## TiWSiC (Cmcm), (010) face
ML-r2SCAN results
surface energy: 1.79 J/m²

## Mg9Sc9In4Pd6Au8 (P-62m), (0001) face
ML-r2SCAN results
surface energy: 1.10 J/m²

## Sr15NiO16 (Cm), (021) surface
ML-r2SCAN results
surface energy: 0.66 J/m²

## InTiF5 (C2/c), (10-2) face
ML-r2SCAN+U results
surface energy: 0.15 J/m²

## ZnTeON2 (Pmc21), (110) face
ML-r2SCAN results
surface energy: 0.48 J/m²

## Tl2NaVP4 (C2), (001) face
ML-r2SCAN+rVV10 results
surface energy: 0.38 J/m²

## NiF3 (Fm-3m), (100) surface
ML-r2SCAN+rVV10 results
surface energy: 0.61 J/m²

## μ-Nb7Fe6, (10-17) face
ML-r2SCAN results
surface energy: 2.62 J/m²